{"formula": "HfTa3Ga12Fe8Co9", "sg": "R3m", "xc": "ML-r2SCAN", "Drude plasma frequency [eV]": 2.0}
{"formula": "Co₆NbRu₂", "sg": "C2/m", "xc": "ML-r2SCAN", "Drude plasma frequency [eV]": 3.7}
{"formula": "Y3Rh2Ga4", "sg": "C2/m", "xc": "ML-r2SCAN", "Drude plasma frequency [eV]": 3.1}
{"formula": "Mg₆PdZn", "sg": "P-1", "xc": "ML-r2SCAN", "Drude plasma frequency [eV]": 6.0}
{"formula": "Ti20CrAl11", "sg": "P4/mmm", "xc": "ML-r2SCAN", "Drude plasma frequency [eV]": 1.9}
{"formula": "PaIn", "sg": "P-6m2", "xc": "ML-r2SCAN, from the Fermi surface", "⟨ω_p⟩ [eV]": 3.5}
{"formula": "PtVAu2", "sg": "Pmma", "xc": "ML-r2SCAN", "Drude plasma frequency [eV]": 3.5}
{"formula": "Ge₆NbSb₂", "sg": "Cmmm", "xc": "ML-r2SCAN", "Drude plasma frequency [eV]": 3.5}
{"formula": "BaGaN", "sg": "C2/m", "xc": "ML-r2SCAN+rVV10", "Drude plasma frequency [eV]": 2.4}
{"formula": "Cu₃₂Hg₁₅CrO₆₄", "sg": "I-4", "xc": "ML-r2SCAN+U", "Drude plasma frequency [eV]": 0.7}
{"formula": "Ti₅Se₈", "sg": "P-3m1", "xc": "ML-r2SCAN", "Drude plasma frequency [eV]": 1.9}
{"formula": "Hf₂Cu₅AgGe₆Ru₃", "sg": "P1", "xc": "ML-r2SCAN", "Drude plasma frequency [eV]": 2.4}